Calculated results with some random noise added

| formula | space group | system | method | remark | result |
|---|---|---|---|---|---|
| monoclinic ZrO2 | P21/c | nearest-neighbor pair of Mg at a Zr site and Al replacing a Zr atom | approximate HSE06 | the host may rearrange around Al_Zr–Mg_Zr(0) | neutral binding energy 1.05 eV |
| bulk 2H-WSe2 | - | complex of N in place of one Se atom and a vacancy on the Se site | approximate HSE06 | - | E_B (neutral) 0.11 eV |
| α-Al2O3 | - | C on Al's site next to Mg on Al's site | approximate HSE06 | C_Al–Mg_Al(-6) can rearrange into a lower defect; C_Al–Mg_Al(-6) has rearranged away from the named sites; the host may rearrange around C_Al–Mg_Al(-6); some electrons of C_Al–Mg_Al(-6) may be the host's own; C_Al–Mg_Al(-6) may not be converged; the host may rearrange around C_Al(-3) | charge-conserving binding energy for C_Al(-3) + Mg_Al(-1) + 2 e⁻ → C_Al–Mg_Al(-6) -0.09 eV |
| monoclinic HfO2 | P21/c | Ca substituting for Hf next to Y occupying one Hf site | approximate HSE06 | - | fixed-charge binding energy (q = -3) -0.51 eV |
| MgO | Fm-3m | N on O's site next to a vacancy of Mg | approximate HSE06 | N_O–v_Mg can rearrange into a lower defect | binding energy (positive if they attract) (between neutral defects) 1.96 eV |
| Cu2O | Pn-3m | first-neighbour pair formed by Zn on the Cu sublattice and substitutional Zn on the Cu site | approximate HSE06 | - | binding energy (positive if they attract) (Zn_Cu(0) + Zn_Cu(0) → Zn_Cu–Zn_Cu(0)) 1.06 eV |
| zinc-blende ZnSe | - | Cl_Se-H_i pair | approximate HSE06 | - | equilibrium binding energy at the conduction band's bottom 1.16 eV |
| silicon | - | H atom at an interstitial site paired with an O_i interstitial | approximate HSE06 | - | energy released by the reaction H_i(-1) + O_i(0) → H_i–O_i(-1) 0.51 eV |
| w-AlN | - | Ge_Al-Mg_Al pair | approximate HSE06 | - | binding energy (positive if they attract) (between neutral defects) 5.24 eV |
| β-Ga2O3 | - | titanium atom occupying a gallium site paired with interstitial oxygen | approximate HSE06 | - | energy released by the reaction Ti_Ga(+1) + O_i(0) → Ti_Ga–O_i(+1) 0.13 eV |
| 2H-WS2 | P63/mmc | Nb on W's site next to a vacancy of W | approximate HSE06 | Nb_W–v_W(-3) may not be converged; v_W(-3) may not be converged | equilibrium binding energy at the conduction band's bottom -0.62 eV |
| rutile GeO2 | P42/mnm | Sb on Ge's site next to a vacancy of O | approximate HSE06 | - | fixed-charge binding energy for Sb_Ge(+1) + v_O(0) → Sb_Ge–v_O(+1) 1.47 eV |
| 4H-SiC | - | Ga occupying one Si site next to Sc occupying one Si site | approximate HSE06 | - | binding energy, neutral complex from neutral partners 0.26 eV |
| c-In2O3 | - | one Ga atom in place of a host In atom with a single F interstitial as its nearest neighbour | approximate HSE06 | Ga_In–F_i can rearrange into a lower defect; F_i can rearrange into a lower defect | charge-conserving binding energy for Ga_In(0) + F_i(0) → Ga_In–F_i(0) 0.19 eV |
| wurtzite GaN | P63mc | single B atom replacing Ga paired with S at a site normally held by N at nearest-neighbour distance | approximate HSE06 | - | binding energy for all-neutral constituents 0.8 eV |
| zinc-blende GaAs | F-43m | Mg on Ga's site next to Si on Ga's site | approximate HSE06 | - | binding energy of the pair in charge state 0 0.04 eV |
| HfZrO4 | Pc | La on Hf's site next to W on Hf's site, an ordered alloy | approximate HSE06 | - | binding energy associated with La_Hf(-1) + W_Hf(0) → La_Hf–W_Hf(-1) -0.17 eV |
| cubic Sc2O3 | Ia-3 | F substituting for O paired with a H interstitial | approximate HSE06 | - | reaction energy gain for F_O(+1) + H_i(-1) → F_O–H_i(0) 0.56 eV |
| alpha-quartz SiO2 | - | missing Si atom paired with a Li_i interstitial | approximate HSE06 | v_Si(-3) may not be converged | binding energy for v_Si(-3) + Li_i(+1) → v_Si–Li_i(-2) 5.31 eV |
| hexagonal La2O3 | P-3m1 | complex of a single O interstitial and one O atom in an interstitial position at nearest-neighbour separation | approximate HSE06 | the host may rearrange around O_i(+2) | binding energy (positive if they attract) (Fermi level at the host's own trapped hole's level) -1.38 eV |
| anatase TiO2 | I41/amd | extra H atom between lattice sites next to a single O vacancy | approximate HSE06 | - | binding energy (attraction positive) for v_O(+2) + H_i(+1) → v_O–H_i(+3) -0.16 eV |
| zinc-blende BN | - | Be at a site normally held by B immediately neighbouring Si substituting for B | approximate HSE06 | - | binding energy (positive if they attract) (Fermi level at the valence band's top) 0.93 eV |
| cubic CdTe | - | In at a site normally held by Cd next to the P_Te substitutional defect | approximate HSE06 | - | association energy for In_Cd(+1) + P_Te(-1) → In_Cd–P_Te(0) 1.13 eV |
| SiGe, ordered as zinc blende (the real alloy is random) | - | vacancy left by a missing Si atom immediately neighbouring P substituting for Ge | approximate HSE06 | - | binding energy with the Fermi level at the conduction band's bottom 1.84 eV |